Estimates, from a fitted model

# ML-estimated formation energy [eV/atom]; ML-estimated average atomic volume [Å³]
AmP3 -0.84, 19.57
O7Ta2Th -3.40, 12.71
NpSe3 -1.17, 24.9
Al6Er2Rh4U3 -0.74, 19.22
F6NaPuRb2 -3.48, 17.90
Np2Te5 -1.01, 29.1
Pd2Pu -0.77, 18.59
Th2Fe -0.11, 25.2